Estimated by a model fitted to DFT

Q: What does surrogate r²SCAN+rVV10 give for the Cu(111)–W5Si3(101) interface (remark: this method has passed no lab check, and failed one on pairs that react)?
A: The work of separation W_sep is 3.56 J m⁻².

Task: estimate the surrogate r²SCAN+rVV10 result for Pm-3m TiRu(100) on P63/mmc SrCuAs(10-10) (remark: this method failed a lab check: work of separation).
Answer: work of separation W_sep 2.01 J m⁻²

Q: What does surrogate r²SCAN+rVV10 give for the Pt2Te3(0001)/CaH2(001) interface (remark: this method failed a lab check: work of separation)?
A: The work of separation W_sep is 0.35 J m⁻².

Task: estimate the surrogate r²SCAN+rVV10 result for C2/m TaAs2(20-1) on Pnma Cs2S(001) (remark: this method failed a lab check: work of separation).
Answer: work of separation W_sep 0.65 J m⁻²

Q: What does surrogate r²SCAN+rVV10 give for the TiRu(110)/PbF4(001) interface (remark: this method failed a lab check: work of separation)?
A: The work of separation W_sep is 6.71 J m⁻².

Task: estimate the surrogate r²SCAN+rVV10 result for Pmn21 Cu2ZnSiS4(010) on I4/mmm Cs2HgO2(110).
Answer: work of separation W_sep 0.36 J m⁻²

Task: estimate the surrogate r²SCAN+rVV10 result for the CdAs2O6(10-10)/SrF2(111) interface.
Answer: work of separation W_sep 0.64 J m⁻²

Task: estimate the surrogate r²SCAN+rVV10 result for the Mo2N(001)/BaSe3(100) interface (remark: this method failed a lab check: work of separation).
Answer: work of separation W_sep 2.37 J m⁻²